Rough figures, taken from calculations and perturbed at random.

The pair binding energy (neutral pair from neutral constituents, isolated defects minus complex) for Be on Ga's site next to Sn on Ga's site in β-Ga2O3 (C2/m), according to approximate HSE06, is about 3.27 eV.
System: GaN(111)A [F-43m] with an AlN(0001)B [P6_3mc] overlayer; functional: approximate r2SCAN+rVV10 with HSE06 band edges; valence-band edge of AlN above that of GaN: about -0.75 eV.
Method: approximate r2SCAN; property: intergranular segregation free energy; structure: Ta with I in solid solution (650 K); value: -0.82 eV.
The value we adopt for the approximate HSE06 pair binding energy ((Sc(Ga)–V(Ga))[−1] formed from Sc(Ga)[0] + V(Ga)[−1], isolated defects minus complex) of the complex formed by Sc at the Ga position and a missing Ga atom in wurtzite gallium nitride (remark: Sc_Ga–v_Ga can rearrange into a lower defect) is about -0.09 eV.
Question: For interfacial N-site Te in the Al0.25Ga0.75N/GaN(0001) heterostructure (2.85×10¹⁴ cm⁻²), what is the change in the band offsets of Al0.25Ga0.75N relative to GaN in approximate r2SCAN? Answer: about 0.16 eV.
Entry for vacancy-mediated S diffusion on the N sublattice in WC-type tantalum nitride: approximate r2SCAN highest saddle-point energy for solute jumps = about 5.3 eV.
The approximate HSE06 prediction for the pair binding energy (neutral pair from neutral constituents, isolated defects minus complex) of the complex formed by O at the As position and O at the As position in zinc-blende gallium arsenide (F-43m) (remark: the host may rearrange around O_As–O_As(0)) is 2.0 eV.
The entry for the Mo Σ9(114) GB with S segregated to the spacious substitutional site records the approximate HSE06 (VASP, on a learned potential's structure, coarse mesh) ΔE_seg per defect as -1.54 eV.
Next is a vacancy of O next to a vacancy of Si in alpha-quartz SiO2 (P3221) (remark: a lower state of v_O–v_Si(+2) may be missing; v_O–v_Si(+2) may not be converged), where approximate HSE06 puts the pair binding energy (p-type limit, EF = Ev, isolated defects minus complex) at about 3.8 eV.
Applied to substitutional Se on Si site 1 (1 Ge and 3 Si neighbors) in layer 4 of the a-Ti0.33(Si,Ge)0.67/Si0.5Ge0.5 interface (sample 4), approximate r2SCAN (VASP, relaxed, k points: 4) gives the energy of segregation from the bulk as about -0.42 eV.
Approximate HSE06 puts the metastable Ec − ε(−1/−2) for the complex formed by La at the Hf position and N at the O position in ordered Hf0.5Zr0.5O2 (Pc, ordered alloy phase) at about 3.17 eV.
In the approximate r2SCAN (VASP, relaxed, force limit: 0.01) description of Ga_Ge at the a-Ti0.50(Si,Ge)0.50/Si0.5Ge0.5 contact (plane 4, site 3, 2 Ge + 2 Si neighbours, sample 1), the energy of segregation from the bulk is about -0.5 eV.
Entry for Re migration by the vacancy mechanism in Ni (Fm-3m, fcc, on Ni's site, paired with a vacancy of Ni): approximate r2SCAN formation energy ΔEf per vacancy = about 1.87 eV.
As for Li as an interstitial at the interface of Ge on Si(001) (1.69×10¹⁴ per cm²), the ΔE_seg (bulk Ge → interface) with approximate HSE06 comes out at -0.17 eV.
Our approximate r2SCAN estimate of the work of adhesion Wad for rigid separation for a crystalline V3WN4 electrode on amorphous ZrO2, with 4.5 O/nm² at the interface (remark: a learned potential made the glass) is about 4.12 J/m².
Method: approximate r2SCAN; property: ε(−1/−3) − Ev; structure: the complex formed by La at the Hf position and Mg at the Hf position in ordered Hf0.5Zr0.5O2 (Pc, ordered alloy phase); value: about 1.09 eV.
